amorphous Al0.71Ga0.24Ge0.05O1.525 by ML-r²SCAN+rVV10 (remark: a learned potential made the glass) → mass density 3.79 g cm⁻³
Nb3Sn in contact with Si(111), with Ga segregated at the interface by ML-r²SCAN with HSE06 band edges (remark: this method failed a lab check) → Schottky barrier Φn 0.42 eV
crystalline Mo3HfN4/amorphous Al2O3 gate stack, with 2 interfacial O atoms per nm² by ML-r2SCAN (remark: a learned potential made the glass) → work of adhesion Wad for rigid separation 2.94 J/m²
monolayer MoSSe (S side down) in contact with VSe2 by ML-r²SCAN+rVV10 → work of adhesion W_adh for rigid separation 0.31 J/m²
amorphous Ga0.8Sr0.2O1.4/4H-SiC interface by ML-r²SCAN with hybrid band edges (remark: a learned potential made the glass; this method failed a lab check) → conduction-band edge of the insulator above that of the semiconductor -0.72 eV
SrO (Fm-3m), Li on Sr's site by ML-DD-RSH-CAM (remark: further charges may be stable) → transition level ε(-/0) measured from the VBM 1.86 eV
interface of ZnxMg1−xS (x = 0.0625) with GaAs, (001) orientation, at the in-plane lattice constant of Si0.75Ge0.25 by ML-HSE06 + spin-orbit coupling (remark: this method failed a lab check) → conduction-band edge of the second layer above that of the first layer -0.34 eV
interface of In0.0625Al0.8125Ga0.125As with In0.625Al0.3125Ga0.0625As, (001) orientation, at the in-plane lattice constant of GaAs by ML-HSE06 + spin-orbit coupling (remark: this method failed a lab check) → conduction-band edge of the second layer above that of the first layer -0.36 eV
Sr2CuGeAl2 (Fmmm) by ML-PBEsol → intrinsic resistivity at 300 K 38.5 uOhm cm
amorphous SiO2–HfO2 dielectric stack incorporating a layer of Te–Ag–O with cation fractions of 75% Te and 25% Ag by ML-r2SCAN (remark: a learned potential made the glass; this method failed a lab check; the HfO2 is largely crystalline) → shift in threshold voltage -0.940 V
Ga7InO12 (P-1, no. 2), H in an interstitial position, under the most favorable growth conditions for the defect by ML-r²SCAN with HSE06 band edges (remark: further charges may be stable) → formation energy ΔEf with the Fermi level at the center of the bandgap -0.19 eV
Pt4Pd3Ir3In2Sc4 (F-43m, no. 216) by ML-PBEsol → bulk modulus B0 192 GPa